Estimates, from a fitted model

For each compound: ML-estimated room-temperature thermal conductivity [W/(m K)]; ML-estimated atomic volume [Å³]; ML-estimated Debye temperature θ_D [K]
Cu3As2, 13 15.3 270
YbCuSb, 2.6 22 236
AgGd(SO4)2, 1.5 12.8 323
NH9NiC2O4Br2, 1.6 10.9 283
Cs3Bi2Br6Cl3, 0.22 37 128
ZnSnP1.8As0.2, 4.3 23 348
SiCd2, 7.4 22 273
Nb4SiS4, 3.5 17.8 374
Ge4Se5, 1.3 25 193
CsI2Cl, 0.43 41 102
EuAg4P2 (R-3m, rhombohedral), 10 19.4 193
Cd6Hf5S16, 1.5 22 235
Rb3GdCl6, 1.0 34 168
Gd3NbO7 (Fm-3m), 1.0 13.6 420
EuB2Se4, 2.4 22 221
Zr0.4Ti0.6CoSb, 13 17.6 399